According to ML-r2SCAN, MgAu2(SO4)4 (Fdd2) has an effective mass of electrons of 13.4 m₀.

At the ML-r2SCAN level, Hg$_{2}$BaO$_{2}$Cl$_{2}$ (P4/mbm, #127) shows an effective mass of electrons of 0.43 m₀.

According to ML-r2SCAN, Bi$_{2}$SbO$_{5}$F (Pca2$_{1}$, #29) has an effective mass of electrons of 0.56 m₀.

According to ML-r2SCAN+rVV10, InCaCsCl$_{6}$ (P312, #149) has an effective mass of electrons of 1.01 m₀.